Machine-learning estimates, not calculations

hexagonal BeO(0001)A grown on corundum-type Mg4Nb2O9(0001)
functional: ML-estimated r²SCAN+rVV10
ideal work of separation: 2.93 J m⁻²

marcasite-type OsSb2(101) grown on tetragonal MnF2(110)
functional: ML-estimated r²SCAN+rVV10
ideal work of separation: 0.73 J m⁻²

antifluorite Na2O(110) grown on cubic GaN(110)
functional: ML-estimated r²SCAN+rVV10
ideal work of separation: 1.51 J m⁻²

B20 PdGa(100) grown on cubic Ir(111)
functional: ML-estimated r²SCAN+rVV10
ideal work of separation: 3.53 J m⁻²

hexagonal Nb2AlC(0001) grown on tetragonal BaNb4O6(100)
functional: ML-estimated r²SCAN+rVV10
ideal work of separation: 3.6 J m⁻²

rhombohedral LaCuO3(01-12) grown on perovskite CaSnO3(001)
functional: ML-estimated r²SCAN+rVV10
remark: this method failed a lab check: work of separation
ideal work of separation: 1.9 J m⁻²

hexagonal Nb2AlC(0001) grown on L12 VIr3(100)
functional: ML-estimated r²SCAN+rVV10
ideal work of separation: 6.5 J m⁻²

P-31c Ti3O(0001) on P63/mmc Pt2B(0001)
functional: ML-estimated r²SCAN+rVV10
ideal work of separation: 5.96 J m⁻²

hexagonal TaB2(0001) grown on cubic TmMg(100)
functional: ML-estimated r²SCAN+rVV10
ideal work of separation: 4.28 J m⁻²

C15 YRh2(110) grown on orthorhombic Zr2Se(100)
functional: ML-estimated r²SCAN+rVV10
ideal work of separation: 2.63 J m⁻²

hexagonal Sm(0001) grown on L10 NbIr(101)
functional: ML-estimated r²SCAN+rVV10
ideal work of separation: 3.49 J m⁻²

monoclinic MoO2(10-1) grown on rhombohedral Bi(01-12)
functional: ML-estimated r²SCAN+rVV10
ideal work of separation: 0.48 J m⁻²

cubic Fe(100) grown on C15 ZrW2(110)
functional: ML-estimated r²SCAN+rVV10
ideal work of separation: 4.65 J m⁻²

rhombohedral BaSnF6(11-20) grown on rhombohedral SrNiF6(10-10)
functional: ML-estimated r²SCAN+rVV10
ideal work of separation: 0.24 J m⁻²

fergusonite GdNbO4(110) grown on cubic RbCl(100)
functional: ML-estimated r²SCAN+rVV10
ideal work of separation: 0.67 J m⁻²

P4/mmm TaRu(110) on Fm-3m NaBr(110)
functional: ML-estimated r²SCAN+rVV10
remark: this method failed a lab check: work of separation
ideal work of separation: 0.75 J m⁻²

tetragonal NbTe4(110) grown on hexagonal Zn(0001)
functional: ML-estimated r²SCAN+rVV10
ideal work of separation: 0.46 J m⁻²

orthorhombic RbO(001) grown on tetragonal ZnGa2Te4(100)
functional: ML-estimated r²SCAN+rVV10
ideal work of separation: 0.3 J m⁻²

orthorhombic Na2PtO2(011) grown on rhombohedral MgPdF6(01-12)
functional: ML-estimated r²SCAN+rVV10
ideal work of separation: 1.6 J m⁻²

bcc W(110) grown on tetragonal ZrO2(001)
functional: ML-estimated r²SCAN+rVV10
remark: this method failed a lab check: work of separation
ideal work of separation: 2.2 J m⁻²

Fd-3m YPt2(110) on Fd-3m YIr2(100)
functional: ML-estimated r²SCAN+rVV10
ideal work of separation: 3.32 J m⁻²

Pbcn Mo2C(101) on Fm-3m NaBr(110)
functional: ML-estimated r²SCAN+rVV10
remark: this method failed a lab check: work of separation
ideal work of separation: 0.85 J m⁻²

Pt(111) deposited on NbB(111) (CrB type)
functional: ML-estimated r²SCAN+rVV10
remark: this method has passed no lab check, and failed one on pairs that react
ideal work of separation: 4.94 J m⁻²

Fm-3m RbCl(100) on P4/nmm AgLaOS(001)
functional: ML-estimated r²SCAN+rVV10
ideal work of separation: 0.59 J m⁻²